Calculated results with some random noise added

Task: estimate the approximate DFT-HSE06 result for the Al_Hf–Si_Hf complex in ferroelectric orthorhombic HfO₂.
Answer: trap level E_t − E_v (0/−) 0.26 eV